ML-r²SCAN with spin–orbit coupling predicts that ReAcLi₂N₄ (Pmn2₁, no. 31) has a VB spin splitting of 2.1 meV.

ML-r2SCAN gives Rh₆Pt₆Bi₂₄Nb (P4̄2m, no. 111) a smallest principal value of unscreened ħω_p of 2.3 eV.